Estimates, from a fitted model

Columns: ML-estimated elastic stiffness constant C44 [GPa]; ML-estimated volume per atom [Å³]
Cs7Pd3I19, 7.3 41.7
Cd2Si, 33.2 21.9
MoY, 31.9 22.3
LiAgSO4, 15.2 12.25
NdGa2PO7, 54 11.88
SrSm2PtO5, 59 14.09
CFe2PrSi2, 89 14.14
TlBaF3, 12.2 20.8
Ba3CaAl2Ge3O13, 44.3 14.79
Ga3W2N7, 60 13.41
CrRh2, 169 13.45
GaCuPd2, 78 13.70
BaGe2.7N0.3, 23.9 25.0
Al0.8B0.2, 35.5 14.73
Zr6Ga2Pd, 57 20.5
Ru3Ga2, 99 13.83
CuAgTeS6, 17.5 22.1
trigonal Al3Co1.14Cu0.86 [P-3m1, trigonal], 78 13.74
Pt0.55Fe0.45, 110 13.95
Si2Mg4WC, 59 16.31
NiBr3Cl5, 4.40 28.5
Ni0.95Fe0.05, 130 10.97
tetragonal BiNbS4 [I41/amd, tetragonal], 16.7 22.8
cubic rubidium hexabromoplatinate [Fm-3m, cubic], 8.5 31.5